Estimated by a model fitted to DFT

surrogate r2SCAN+rVV10 gives P-3m1 CaMg2As2(10-11) on Pmn21 Cu2HgSiSe4(010) a work of separation of 0.51 J/m2.
surrogate r2SCAN+rVV10 predicts that fcc Pd(111)/cubic BaMoO$_{3}$(111) has a work of separation of 3.73 J/m2.
surrogate r2SCAN+rVV10 gives P63/mmc Mg(10-11) on Ibam SiS2(110) (remark: this method failed a lab check: work of separation) a work of separation of 0.2 J/m2.
surrogate r2SCAN+rVV10 gives tetragonal ZrH$_{2}$(101)/orthorhombic Gd$_{3}$GaO$_{6}$(110) (remark: this method failed a lab check: work of separation) a work of separation of 1.16 J/m2.
surrogate r2SCAN+rVV10 gives W(110)/ZrSi(111) (remark: this method has passed no lab check, and failed one on pairs that react) a work of separation of 4.31 J/m2.
surrogate r2SCAN+rVV10 predicts that GaSe(0001) (P6$_{3}$/mmc)/rhombohedral RbErO$_{2}$(10$\bar{1}$4) has a work of separation of 0.32 J/m2.
surrogate r2SCAN+rVV10 gives Bi(0001)/GaPO$_{4}$(01$\bar{1}$2) (remark: this method failed a lab check: a work of adhesion's change between two substrates) a work of separation of 0.27 J/m2.
surrogate r2SCAN+rVV10 predicts that Pbam Y4C5(110) on P63/mmc CuS(0001) has a work of separation of 2.58 J/m2.
surrogate r2SCAN+rVV10 gives bcc Na(110)/cubic CrN(100) (remark: this method failed a lab check: work of separation) a work of separation of 0.93 J/m2.
surrogate r2SCAN+rVV10 gives R-3m RbLaO2(0001) on Cmcm InVO4(010) a work of separation of 0.59 J/m2.
surrogate r2SCAN+rVV10 predicts that cubic BaNbO$_{3}$(110)/hexagonal ZnO(11$\bar{2}$0) (remark: this method failed a lab check: work of separation) has a work of separation of 1.53 J/m2.
surrogate r2SCAN+rVV10 predicts that WC-type MoP(10$\bar{1}$0)/cubic V$_{3}$Si(100) has a work of separation of 4.36 J/m2.
surrogate r2SCAN+rVV10 gives bcc Cs(100)/hexagonal Ti$_{2}$InN(0001) a work of separation of 0.74 J/m2.
surrogate r2SCAN+rVV10 predicts that Ga(010) on ZnF2(110) (rutile structure) (remark: this method failed a lab check: a work of adhesion's change between two substrates) has a work of separation of 0.64 J/m2.
surrogate r2SCAN+rVV10 gives rutile IrO$_{2}$(100)/cubic K$_{2}$Pt(110) (remark: this method failed a lab check: work of separation) a work of separation of 1.53 J/m2.
surrogate r2SCAN+rVV10 predicts that pyrite CoS$_{2}$(100)/hexagonal Cd(0001) has a work of separation of 0.74 J/m2.